{"compound": "CrMnFe14", "space_group": "P4/mmm", "method": "ML-r2SCAN", "plasma frequency [eV]": 4.1}
{"compound": "Al5C3P", "space_group": "P63mc", "system": "C vacancy, in the growth that favours it most", "method": "ML-r2SCAN with HSE06 band edges", "remark": "further charges may be stable", "formation energy with the Fermi level at midgap [eV]": 1.1}
{"compound": "Mg2ZnO3", "space_group": "P-3m1", "system": "Fe on Zn's site", "method": "ML-r2SCAN with HSE06 band edges", "remark": "further charges may be stable", "(+1/0) donor level above the valence band [eV]": 3.1}
{"compound": "amorphous Ge21Te58As14S7", "method": "ML-r2SCAN with HSE06's shift", "remark": "a learned potential made the glass; this method failed a lab check", "estimated E_Tauc [eV]": 0.7}
{"compound": "In0.875Al0.125As0.1875P0.8125–MgSe heterointerface grown on InP(110)", "method": "ML-HSE06 with spin–orbit coupling", "remark": "this method failed a lab check", "conduction band offset ΔE_c (positive if lower in In0.875Al0.125As0.1875P0.8125) [eV]": 0.7}
{"compound": "Cmcm HfSi2(010) on Pna21 CdP2(100)", "method": "ML-r2SCAN+rVV10", "remark": "this method failed a lab check", "interface separation energy [J/m2]": 1.6}
{"compound": "Al0.8125In0.1875As–Ge0.375Si0.625 heterointerface grown on InP(001)", "method": "ML-HSE06 with spin–orbit coupling", "remark": "this method failed a lab check", "valence band offset ΔE_v (positive if lower in Si0.625Ge0.375) [eV]": -0.6}
{"compound": "Ti3Ni2Ge3Se4", "space_group": "P4/nmm", "method": "ML-r2SCAN", "E_f [eV atom⁻¹]": -0.8}
{"compound": "PdScInTeO6", "space_group": "C2", "method": "ML-r2SCAN", "bulk elastic modulus [GPa]": 133}
{"compound": "VSb3O7", "space_group": "P-1", "method": "ML-HSE06", "estimated bandgap [eV]": 3.6}
{"compound": "Zr2Co2CrIn", "space_group": "P4/mmm", "system": "(111) surface", "method": "ML-PBEsol", "vacuum work function [eV]": 3.9}
{"compound": "a-Al0.71La0.18Si0.11O1.555", "method": "ML-r2SCAN+rVV10", "remark": "a learned potential made the glass", "Young's modulus of elasticity [GPa]": 115}
{"compound": "La6InGa5", "space_group": "Immm", "method": "ML-r2SCAN", "estimated bandgap [eV]": 0.0}
{"compound": "a-Al2O3/largely disordered Rh interface, with 4.5 O/nm² at the interface", "method": "ML-r2SCAN", "remark": "a learned potential made the glass", "W_sep (unrelaxed) [J/m2]": 1.6}
{"compound": "Sr2Co2ClF7", "space_group": "P2_1/m", "method": "ML-r2SCAN+U", "hole effective mass [m₀]": 18}
{"compound": "La2Mg2Ga2SnPd5", "space_group": "P3m1", "method": "ML-r2SCAN", "shear modulus [GPa]": 28}